Ga7Ti5Eu in #44
functional: ML-r2SCAN
plasma frequency ωp: 2.0 eV

Mo3Cr3Ga2 in Pmm2
functional: ML-r2SCAN
predicted band gap Eg: 0.0 eV

TiAl(101)/YF3(010) interface
functional: ML-r2SCAN+rVV10 with HSE06 band edges
electron Schottky barrier: 3.1 eV

TiLi2SO6 in #34
functional: ML-r2SCAN
formation energy from the elements: -2.3 eV/atom

LiWO6P(100) in #33
functional: ML-r2SCAN
valence band maximum below the vacuum level: 8.2 eV

Mg56Ge7N48Te in #22
functional: ML-r2SCAN
formation energy from the elements: -0.8 eV/atom

Sr5Ge3 on ZnTe(110)
functional: ML-r2SCAN
interfacial energy σ: -1.2 J/m2

MnBeTe2 in #122
functional: ML-r2SCAN+U
G-modulus: 23 GPa

ScRu/GaAs(100) Schottky contact
functional: ML-r2SCAN with HSE06 band edges
remark: this method failed a lab check
electron Schottky barrier: 0.4 eV

PbZr0.25Ge0.75O3–NaNb0.75Sb0.25O3 heterointerface grown on AgNbO3(001)
functional: an ML model of a dielectric-dependent hybrid + SOC
remark: this method failed a lab check
band offset CBM(NaNb0.75Sb0.25O3) − CBM(PbZr0.25Ge0.75O3): -0.5 eV

amorphous Si19.6Al10.5Ti6.2O56N7.6
functional: ML-HSE06
remark: a learned potential made the glass
predicted electronic band gap taking tail states into account: 3.6 eV

a-Ti0.9N0.1O2.05 deposited on monolayer MoS2
functional: ML-r2SCAN with hybrid band edges
remark: a learned potential made the glass; this method failed a lab check
conduction band discontinuity (barrier for electrons): 0.3 eV

Li6Hg3Te2Pt3I20 in #2, at 300 K
functional: ML-r2SCAN+rVV10
monoisotopic lattice thermal conductivity: 0.4 W/mK

amorphous SiO2/HfO2 gate stack with 75% Ti–25% Zr oxide dipole layer
functional: ML-r2SCAN
remark: a learned potential made the glass; this method failed a lab check; the HfO2 is largely crystalline
change in threshold voltage: -0.07 V

amorphous Hf21.4Si13.2Al4.3O32.4N28.7
functional: ML-r2SCAN
remark: a learned potential made the glass
ε(0): 16

ZnCdSe (Zn content 37.5%)–InP heterointerface grown on InP(110)
functional: ML-HSE06 + SOC
remark: this method failed a lab check
band offset CBM(InP) − CBM(Zn0.375Cd0.625Se): 0.1 eV